Estimated by a model fitted to DFT

Q: What does ML-estimated r²SCAN give for diffusion of silicon-site indium via silicon vacancies in 4H-carborundum (q=0)?
A: The migration barrier is 5.25 eV.

Task: estimate the estimated r²SCAN result for interstitial arsenic (As_i) diffusion in rhombohedral lanthanum aluminium oxide (q=-1).
Answer: migration barrier 0.96 eV

Task: estimate the surrogate HSE result for diffusion of zinc-site lanthanum via zinc vacancies in zinc-blende ZnTe (q=-1).
Answer: migration barrier 1.65 eV

Task: estimate the ML-predicted HSE result for diffusion of gallium-site tantalum via gallium vacancies in zinc-blende gallium monophosphide (q=-1).
Answer: migration barrier 2.24 eV

Q: What does surrogate HSE give for interstitial nickel (Ni_i) diffusion in bixbyite diindium trioxide (q=+4)?
A: The migration barrier is 1.44 eV.

Q: What does surrogate r²SCAN give for I migration by the interstitial mechanism in BeO (P63mc) (wurtzite, charge -1)?
A: The migration barrier is 2 eV.

Task: estimate the surrogate r²SCAN result for interstitial copper (Cu_i) diffusion in orthorhombic yttrium(III) fluoride (q=+2).
Answer: migration barrier 1.56 eV

Task: estimate the estimated HSE result for interstitial tungsten (W_i) diffusion in ordered zinc-blende GaInAs2 (q=0).
Answer: migration barrier 0.95 eV

Task: estimate the ML-r²SCAN result for interstitial manganese (Mn_i) diffusion in bixbyite yttrium sesquioxide (q=+1).
Answer: migration barrier 0.8 eV

Q: What does ML-r²SCAN give for interstitial manganese (Mn_i) diffusion in tetragonal zirconium(IV) oxide (q=+3)?
A: The migration barrier is 2.12 eV.

Q: What does surrogate r²SCAN give for As migration by the interstitial mechanism in Al2O3 (C2/m) (θ-phase, charge +5)?
A: The migration barrier is 2.19 eV.

Q: What does estimated HSE give for interstitial iron (Fe_i) diffusion in monoclinic hafnium(IV) oxide (q=+3)?
A: The migration barrier is 3.37 eV.

Task: estimate the estimated r²SCAN result for interstitial titanium (Ti_i) diffusion in wurtzite zinc monoxide (q=+2).
Answer: migration barrier 1.14 eV

Task: estimate the surrogate r²SCAN result for interstitial bromine (Br_i) diffusion in β-gallium sesquioxide (q=+3).
Answer: migration barrier 0.69 eV

Task: estimate the estimated r²SCAN result for interstitial tungsten (W_i) diffusion in diamond-cubic elemental silicon (q=+1).
Answer: migration barrier 1.76 eV

Task: estimate the ML-HSE result for interstitial gold (Au_i) diffusion in diamond-cubic germanium (q=+1).
Answer: migration barrier 0.17 eV

Q: What does ML-HSE give for interstitial manganese (Mn_i) diffusion in orthorhombic disilicon dinitride oxide (q=+1)?
A: The migration barrier is 0.36 eV.

Task: estimate the ML-predicted HSE result for Co migration by the interstitial mechanism in LiTaO3 (R3c) (rhombohedral, charge +3).
Answer: migration barrier 2.51 eV

Task: estimate the ML-estimated HSE result for N migration by the vacancy mechanism in GeO2 (P42/mnm) (rutile, on O's site, paired with a vacancy of O, charge +3).
Answer: migration barrier 2.38 eV

Q: What does ML-estimated r²SCAN give for Fe migration by the interstitial mechanism in HfZrO4 (Pc) (ordered ferroelectric, charge +1)?
A: The migration barrier is 1.9 eV.

Q: What does surrogate r²SCAN give for diffusion of nitrogen-site chlorine via nitrogen vacancies in hexagonal boron nitride (q=+3)?
A: The migration barrier is 5.32 eV.

Q: What does estimated HSE give for interstitial sulfur (S_i) diffusion in zinc-blende aluminium arsenide (q=0)?
A: The migration barrier is 1.19 eV.

Q: What does estimated r²SCAN give for vanadium migration by the interstitial mechanism in SiGe (F-43m) (ordered zinc-blende, charge +1)?
A: The migration barrier is 1.07 eV.

Task: estimate the ML-estimated HSE result for vanadium migration by the interstitial mechanism in GaAs (F-43m) (zinc-blende, charge 0).
Answer: migration barrier 1.13 eV